tetragonal ClO15Rb4SrV5 (space group P4, no. 75) by ML-DFT-r2SCAN => piezoelectric voltage constant g33 maximized over crystal orientation 266 mV m/N
triclinic CuH14N4O12Pb6 (space group P-1, no. 2) by ML-r2SCAN+rVV10 shifted to the HSE06 gap => maximum theoretical PV efficiency for a 0.5-micrometer-thick absorber (direct absorption only) 0.2 %
rhombohedral F6MgSn (space group R-3, no. 148) by ML-r2SCAN+U => estimated change in band gap per unit volumetric strain -1.26 eV
triclinic Ga5LaW3 (space group P-1, no. 2) by ML-DFT-r2SCAN => Ranganathan–Ostoja-Starzewski anisotropy index 0.37